# Approximate values from a learned model for known or invented materials (not calculations)

Task: estimate the ML-HSE06+SOC result for the interface of In0.4375Al0.5625As0.375P0.625 with Al0.0625Ga0.9375As (substrate: GaAs(001)) (remark: this method failed a lab check).
Answer: conduction-band offset (Al0.0625Ga0.9375As minus In0.4375Al0.5625As0.375P0.625) -0.15 eV

Task: estimate the ML-HSE06+SOC result for the interface of In0.125Al0.875As0.8125P0.1875 with Si0.5Ge0.5 (substrate: InP(001)) (remark: this method failed a lab check).
Answer: conduction-band offset (Si0.5Ge0.5 minus In0.125Al0.875As0.8125P0.1875) -0.43 eV

Q: What does ML-HSE06+SOC give for the interface of AlSb with In0.25Al0.6875Ga0.0625P0.3125Sb0.6875 (substrate: InAs(001)) (remark: this method failed a lab check)?
A: The conduction-band offset (In0.25Al0.6875Ga0.0625P0.3125Sb0.6875 minus AlSb) is -0.16 eV.

Task: estimate the ML-HSE06+SOC result for the interface of Hg0.3125Zn0.6875S0.75Se0.25 with Hg0.5625Zn0.4375Se0.6875Te0.3125 (substrate: CdS0.5625Se0.4375(001)) (remark: this method failed a lab check).
Answer: conduction-band offset (Hg0.5625Zn0.4375Se0.6875Te0.3125 minus Hg0.3125Zn0.6875S0.75Se0.25) -0.38 eV

Task: estimate the ML-HSE06+SOC result for the interface of Si0.28125Ge0.71875 with Si0.46875Ge0.53125 (substrate: Si0.8125Ge0.1875(001)) (remark: this method failed a lab check).
Answer: conduction-band offset (Si0.46875Ge0.53125 minus Si0.28125Ge0.71875) -0.07 eV

Task: estimate the ML-HSE06+SOC result for the interface of Cd0.25Mg0.75S0.875Se0.125 with Ge (substrate: Ge(001)) (remark: this method failed a lab check).
Answer: conduction-band offset (Ge minus Cd0.25Mg0.75S0.875Se0.125) -0.14 eV

Task: estimate the ML-HSE06+SOC result for the interface of Al0.125Ga0.875As0.1875Sb0.8125 with Zn0.875Mg0.125Se (substrate: InP(001)) (remark: this method failed a lab check).
Answer: conduction-band offset (Zn0.875Mg0.125Se minus Al0.125Ga0.875As0.1875Sb0.8125) -0.23 eV

Q: What does ML-HSE06+SOC give for In0.4375Ga0.5625As0.625P0.375/Zn0.5625Mg0.4375S on GaAs(001) (remark: this method failed a lab check)?
A: The conduction-band offset (Zn0.5625Mg0.4375S minus In0.4375Ga0.5625As0.625P0.375) is 0.52 eV.

Task: estimate the ML-HSE06+SOC result for the interface of Al0.8125Ga0.1875As with GaAs0.9375P0.0625 (substrate: In0.125Ga0.875As(001)) (remark: this method failed a lab check).
Answer: conduction-band offset (GaAs0.9375P0.0625 minus Al0.8125Ga0.1875As) -0.24 eV

Q: What does ML-HSE06+SOC give for the interface of ZnS0.3125Te0.6875 with In0.0625Al0.375Ga0.5625As (substrate: GaAs(001)) (remark: this method failed a lab check)?
A: The conduction-band offset (In0.0625Al0.375Ga0.5625As minus ZnS0.3125Te0.6875) is -0.13 eV.

Task: estimate the ML-HSE06+SOC result for the interface of Mg0.125Cd0.1875Zn0.6875O with Al0.9375Ga0.0625N (substrate: ZnO(10−10)) (remark: this method failed a lab check).
Answer: conduction-band offset (Al0.9375Ga0.0625N minus Mg0.125Cd0.1875Zn0.6875O) 1.57 eV

Q: What does ML-HSE06+SOC give for the interface of InSb0.8125P0.1875 with In0.1875Ga0.8125As (substrate: GaAs(001)) (remark: this method failed a lab check)?
A: The conduction-band offset (In0.1875Ga0.8125As minus InSb0.8125P0.1875) is 0.17 eV.

Q: What does ML-HSE06+SOC give for the interface of GaAs with ZnS0.1875Se0.8125 (substrate: ZnS0.5Se0.5(001)) (remark: this method failed a lab check)?
A: The conduction-band offset (ZnS0.1875Se0.8125 minus GaAs) is 0.02 eV.

Q: What does ML-HSE06+SOC give for Si0.3125Ge0.6875/GaAs on Ge(110) (remark: this method failed a lab check)?
A: The conduction-band offset (GaAs minus Si0.3125Ge0.6875) is 0.04 eV.

Q: What does ML-HSE06+SOC give for the interface of InAs with In0.3125Ga0.6875As0.6875Sb0.3125 (substrate: In0.9625Ga0.0375P(001)) (remark: this method failed a lab check)?
A: The conduction-band offset (In0.3125Ga0.6875As0.6875Sb0.3125 minus InAs) is 0.37 eV.

Task: estimate the ML-HSE06+SOC result for the interface of AlAs0.75P0.25 with In0.1875Al0.8125P (substrate: GaAs(001)) (remark: this method failed a lab check).
Answer: conduction-band offset (In0.1875Al0.8125P minus AlAs0.75P0.25) -0.14 eV